Output of a DFT surrogate for materials that may not exist:

crystal & space group & system & method & ionization potential (IP) [eV] \\
\hline
Cu$_{2}$(SO$_{4}$)$_{3}$ & C2/c & (001) slab & ML-r2SCAN & 8.5 \\
LaSeF & P4/nmm & (201) slab & ML-r2SCAN & 5.1 \\
Bi2Ge2O7 & Fd-3m & (210) surface & ML-r²SCAN+rVV10 & 6.0 \\
HfSSe & P2$_{1}$/m & (001) slab & ML-r²SCAN+D4 & 6.1 \\
KGdLiO$_{3}$ & C2/m & (100) slab & ML-r²SCAN+U+rVV10 & 3.1 \\
CaC2O4 & C2/c & (11-1) surface & ML-r²SCAN+rVV10 & 6.9 \\
ThSnTe$_{3}$ & Pnma & (101) slab & ML-r2SCAN & 5.0 \\
Ra$_{4}$Ti$_{3}$O$_{10}$ & Cmce & (010) slab & ML-r²SCAN+rVV10 & 3.6 \\
Mg2ZnN2 & Ibca & (011) surface & ML-r²SCAN+rVV10 & 3.8 \\
BiCdSe$_{2}$Br & Pnma & (112) slab & ML-r²SCAN+rVV10 & 6.0 \\
Sr$_{3}$Ge$_{2}$B$_{6}$O$_{16}$ & P-1 & (110) slab & ML-r2SCAN & 6.3 \\
Zn6As2Se3 & I-4m2 & (101) surface & ML-r²SCAN+rVV10 & 5.2 \\
La2Ca2O5 & C2/c & (112) surface & ML-r2SCAN & 4.6 \\
ZnCd$_{4}$I$_{5}$Cl$_{4}$ & Cmce & (110) slab & ML-r²SCAN+rVV10 & 6.1 \\
ScSI & Pmmn & (001) slab & ML-r²SCAN+rVV10 & 6.5 \\
TlLiRuS$_{4}$ & P2$_{1}$ & (001) slab & ML-r²SCAN+rVV10 & 4.7 \\